Within ML-r²SCAN+D4, a (0001)-oriented surface of CsRbBi2Se2Cl4 (P3m1) is found to have a surface energy of 0.19 J/m2.
A (001)-oriented surface of Sr3LuRuS2O12 (P-1) was studied in ML-r²SCAN, where its surface energy equals 0.67 J/m2.
A (11-21)-oriented surface of W2AgN3 (P-3) was studied in ML-r²SCAN, where its surface energy equals 1.84 J/m2.
A (101)-oriented surface of Zr4Sc2Sn2O (Immm) was studied in ML-r²SCAN, where its surface energy equals 1.39 J/m2.